ML estimates for possibly hypothetical materials (not first-principles results)

ML-r2SCAN meta-GGA gives Cu2MgSnSe4 (space group No. 82) (remark: without LO-TO splitting) a highest phonon wavenumber at q = 0 (without LO–TO splitting) of 285 cm-1.
ML-r2SCAN meta-GGA gives Ba2TaN3 (space group Cmce) (remark: without LO-TO splitting) a highest phonon wavenumber at q = 0 (without LO–TO splitting) of 893 cm-1.
ML-r2SCAN+rVV10 gives MoSeCl (space group No. 216) (remark: without LO-TO splitting) a highest phonon wavenumber at q = 0 (without LO–TO splitting) of 357 cm-1.
ML-r2SCAN+U predicts that BaTb2NiO5 (space group No. 71) (remark: without LO-TO splitting) has a highest phonon wavenumber at q = 0 (without LO–TO splitting) of 745 cm-1.
ML-r2SCAN meta-GGA gives Pt3Ni2S (space group No. 213) (remark: without LO-TO splitting) a highest phonon wavenumber at q = 0 (without LO–TO splitting) of 376 cm-1.
ML-r2SCAN+rVV10 gives Ag(O2)F (space group No. 63) (remark: without LO-TO splitting) a highest phonon wavenumber at q = 0 (without LO–TO splitting) of 1579 cm-1.
ML-r2SCAN+rVV10 predicts that Hg(NO3)I (space group No. 62) (remark: without LO-TO splitting) has a highest phonon wavenumber at q = 0 (without LO–TO splitting) of 1470 cm-1.
ML-HSEsol predicts that In4SiTe4 (space group No. 82) (remark: without LO-TO splitting) has a highest phonon wavenumber at q = 0 (without LO–TO splitting) of 388 cm-1.
ML-HSE06 hybrid DFT gives LaZn3GaTi3O12 (space group No. 148) (remark: without LO-TO splitting) a highest phonon wavenumber at q = 0 (without LO–TO splitting) of 771 cm-1.
ML-r2SCAN meta-GGA predicts that CaCu3Al2Ta2O12 (space group Pn-3) (remark: without LO-TO splitting) has a highest phonon wavenumber at q = 0 (without LO–TO splitting) of 825 cm-1.
ML-r2SCAN+rVV10 gives TlGeS2 (space group No. 62) (remark: without LO-TO splitting) a highest phonon wavenumber at q = 0 (without LO–TO splitting) of 424 cm-1.
ML-r2SCANh gives CdAlAsTe (space group No. 160) (remark: without LO-TO splitting) a highest phonon wavenumber at q = 0 (without LO–TO splitting) of 338 cm-1.